Output of a DFT surrogate for materials that may not exist (not calculations):

Ca2NiMoO6 (space group P2_1/c) / ML-r2SCAN+U (remark: without LO-TO splitting) / highest zone-center phonon frequency 797 cm-1